At the ML-r2SCAN+rVV10 level, Na and Pa on each other's sites in Na2PaCl6 (sodium protactinium chloride) (P4_2/mnm) (charge: 0) shows an E_f (close antisite pair) of 2.80 eV. At the ML-r2SCAN+rVV10 level, As and Te on each other's sites in AsTe (P-3m1) (charge: 0) shows an E_f (close antisite pair) of 0.31 eV. At the ML-r2SCAN level, In and Au on each other's sites in Au2In (Pnma) (charge: 0) shows an E_f (close antisite pair) of 0.63 eV. According to ML-r2SCAN, Ge and Sc on each other's sites in scandium monogermanide (Pm-3m) (charge: 0) has an E_f (close antisite pair) of 2.19 eV. At the ML-r2SCAN level, Cu and Tl on each other's sites in intermetallic AlTl2Cu3 (I4mm) (charge: 0) shows an E_f (close antisite pair) of 0.88 eV. According to ML-r2SCAN, Hg and Pr on each other's sites in intermetallic Pr5Hg3 (P2_1/m) (charge: 0) has an E_f (close antisite pair) of 1.24 eV. According to ML-r2SCAN, I and Sn on each other's sites in NaSn2I5 (sodium tin iodide) (Cmcm) (charge: 0) has an E_f (close antisite pair) of 1.91 eV. At the ML-r2SCAN+rVV10 level, Cd and Al on each other's sites in Al8Cd2As8SeS (R3m) (charge: 0) shows an E_f (close antisite pair) of 0.47 eV.